tetragonal H4Na2Pt in I4/mmm, no. 139 / ML-r2SCAN shifted to the HSE06 gap / onset of direct absorption at 10 per μm 4.40 eV
orthorhombic Bi3NbO7 in C2221, no. 20 / ML-r2SCAN+rVV10 shifted to the HSE06 gap / onset of direct absorption at 10 per μm 3.80 eV
orthorhombic AsO7Y3 in Cmcm, no. 63 / ML-r2SCAN shifted to the HSE06 gap / onset of direct absorption at 10 per μm 5.79 eV
TiTa3O6 in R-3 / ML-r2SCAN+U shifted to the HSE06 gap / onset of direct absorption at 10 per μm 1.59 eV
BaSr3Mn12O28 in R-3 / ML-r2SCAN+U+rVV10 shifted to the HSE06 gap / onset of direct absorption at 10 per μm 3.54 eV
monoclinic C3H5F5N2O2Mn2 in P21, no. 4 / ML-r2SCAN+rVV10 shifted to the HSE06 gap / onset of direct absorption at 10 per μm 5.62 eV
triclinic Mg3Ni2O8 in P-1, no. 2 / ML-r2SCAN+U shifted to the HSE06 gap / onset of direct absorption at 10 per μm 2.58 eV
monoclinic Ge3H5Rb5 in P21/m, no. 11 / ML-r2SCAN+rVV10 shifted to the HSE06 gap / onset of direct absorption at 10 per μm 1.96 eV
δ-aluminium oxyhydroxide in Pmn21, no. 31 / ML-r2SCAN shifted to the HSE06 gap / onset of direct absorption at 10 per μm 8.69 eV
monoclinic Ba9Mo2N15P3 in P21/m, no. 11 / ML-r2SCAN shifted to the HSE06 gap / onset of direct absorption at 10 per μm 3.42 eV
monoclinic Bi2Na3ScTe6 in C2/m, no. 12 / ML-r2SCAN+rVV10 shifted to the HSE06 gap / onset of direct absorption at 10 per μm 2.27 eV
SrAl2Cr3SnO10 in P-1 / ML-r2SCAN+U shifted to the HSE06 gap / onset of direct absorption at 10 per μm 4.31 eV
tetragonal CsSi (cesium monosilicide) in I41/acd, no. 142 / ML-r2SCAN shifted to the HSE06 gap / onset of direct absorption at 10 per μm 2.22 eV
trigonal AgCsO8Re2 in P-3m1, no. 164 / ML-r2SCAN+rVV10 shifted to the HSE06 gap / onset of direct absorption at 10 per μm 4.98 eV
trigonal B2CaTe6Zn2 in P-3, no. 147 / ML-r2SCAN+rVV10 shifted to the HSE06 gap / onset of direct absorption at 10 per μm 2.79 eV
K2BaSbCl in P4/mmm / ML-r2SCAN+rVV10 shifted to the HSE06 gap / onset of direct absorption at 10 per μm 2.08 eV
CsScO2 in C2/c / ML-r2SCAN shifted to the HSE06 gap / onset of direct absorption at 10 per μm 6.22 eV
orthorhombic BaF8W in Pcca, no. 54 / ML-r2SCAN+rVV10 shifted to the HSE06 gap / onset of direct absorption at 10 per μm 6.46 eV
PuH2Br2 in R-3m / ML-r2SCAN shifted to the HSE06 gap + spin-orbit coupling / onset of direct absorption at 10 per μm 1.96 eV
triclinic Hf4La5LiN10O in P1, no. 1 / ML-r2SCAN shifted to the HSE06 gap / onset of direct absorption at 10 per μm 2.60 eV
KGdZnTe3 in Cmcm / ML-r2SCAN+rVV10 shifted to the HSE06 gap / onset of direct absorption at 10 per μm 2.83 eV
rhombohedral Bi2CdNa4 in R-3m, no. 166 / ML-r2SCAN+rVV10 shifted to the HSE06 gap / onset of direct absorption at 10 per μm 1.75 eV
SrCdF4 in I41/amd / ML-r2SCAN shifted to the HSE06 gap / onset of direct absorption at 10 per μm 7.50 eV
orthorhombic Br7ClF32Rb8 in Pnnm, no. 58 / ML-r2SCAN shifted to the HSE06 gap / onset of direct absorption at 10 per μm 5.40 eV
monoclinic Ga2O11Sr2V4 in C2/m, no. 12 / ML-r2SCAN shifted to the HSE06 gap / onset of direct absorption at 10 per μm 2.92 eV
Cs2SrCaF6 in P4/mmm / ML-r2SCAN shifted to the HSE06 gap / onset of direct absorption at 10 per μm 9.48 eV
monoclinic C14H13P3O3Se in P21, no. 4 / ML-r2SCAN+rVV10 shifted to the HSE06 gap / onset of direct absorption at 10 per μm 4.02 eV
triclinic C24H12B2N4O4 in P-1, no. 2 / ML-r2SCAN+rVV10 shifted to the HSE06 gap / onset of direct absorption at 10 per μm 1.72 eV
orthorhombic BaClO in Immm, no. 71 / ML-r2SCAN+rVV10 shifted to the HSE06 gap / onset of direct absorption at 10 per μm 6.80 eV
monoclinic Al2Cl8KRb in P21, no. 4 / ML-r2SCAN shifted to the HSE06 gap + spin-orbit coupling / onset of direct absorption at 10 per μm 7.57 eV
monoclinic IrP2Se6Tl in P21, no. 4 / ML-r2SCAN+rVV10 shifted to the HSE06 gap / onset of direct absorption at 10 per μm 2.57 eV
tetragonal Li2NbO4Rb in I-4, no. 82 / ML-r2SCAN shifted to the HSE06 gap / onset of direct absorption at 10 per μm 6.77 eV